Estimated by a model fitted to DFT

Task: estimate the surrogate DFT-HSE06 result for Zn on Al's site next to interstitial vanadium (V, which isn't a vacancy) in alpha-Al2O3 (space group R-3c) (remark: shallow levels aren't counted).
Answer: transition level above valence band (0/-1) 6.64 eV

Q: What does ML-predicted HSE06 give for substitutional Sr on the C site and a single Li interstitial on neighbouring sites in 4H-SiC?
A: The binding energy (positive if they attract) (Fermi level at the conduction band's bottom) is 1.82 eV.

Task: estimate the estimated HSE06 result for a vacant Hf site beside N on the O site in polar orthorhombic HfO2.
Answer: binding energy for N_O(-1) + v_Hf(-2) → N_O–v_Hf(-3) 1.45 eV

Q: What does ML-predicted HSE06 give for Na at a site normally held by Zr and the F_O substitutional defect side by side in HfZrO4 (space group Pc) (an ordered alloy) (remark: shallow levels aren't counted)?
A: The transition level above valence band (0/-2) is 1.46 eV.

Task: estimate the ML-r2SCAN result for migration of interstitial I in CaF2 (space group Fm-3m) (fluorite-type, charge +1).
Answer: hopping barrier for long-range diffusion 1.14 eV

Q: What does ML-predicted HSE06 give for a nearest-neighbor pair of Zr substituting for Si and a Ba atom occupying a Si site in α-quartz SiO2?
A: The neutral binding energy is 1.15 eV.

Q: What does ML-predicted HSE06 give for a Cl interstitial next to a substitutional vanadium dopant in diamond cubic silicon (space group Fd-3m) (remark: shallow levels aren't counted)?
A: The transition level above valence band (+1/0) is 0.4 eV.

Task: estimate the estimated HSE06 result for the Nb_In-Se_O pair in bixbyite In2O3.
Answer: binding energy associated with Nb_In(+2) + Se_O(+4) → Nb_In–Se_O(+6) -1.97 eV

Task: estimate the ML-HSE06 result for the 1NN complex of Na at an interstitial site with B at a site normally held by Al in w-AlN.
Answer: binding energy (positive if they attract) (B_Al(+1) + Na_i(+1) → B_Al–Na_i(+2)) 0.04 eV

Q: What does ML-estimated HSE06 give for a complex of a Ca atom occupying a Zr site and In on the Zr site in monoclinic ZrO2?
A: The pair binding energy for a Fermi level at the conduction band's bottom is -0.27 eV.

Task: estimate the surrogate HSE06 result for a nearest-neighbor pair of Zr in place of one Ga atom and substitutional Sc on the In sublattice in InGaZnO4 (space group P2/m) (an ordered alloy).
Answer: association energy for Sc_In(0) + Zr_Ga(+1) → Sc_In–Zr_Ga(+1) 0.12 eV

Task: estimate the ML-predicted HSE06 result for the O interstitial next to the Ga interstitial in wurtzite GaN.
Answer: stabilization energy of the pair in Ga_i(+1) + O_i(0) → Ga_i–O_i(+1) 2.7 eV